Machine-learning estimates, not calculations

polar orthorhombic HfO2, P_O substitution paired with an extra, interstitial H atom | estimated HSE06 | binding energy (positive if they attract) (P_O(-1) + H_i(-1) → P_O–H_i(-2)) 0.28 eV
3C-SiC, Co substituting for C paired with N in place of one C atom | ML-predicted HSE06 | binding energy with pair and constituents neutral 1.26 eV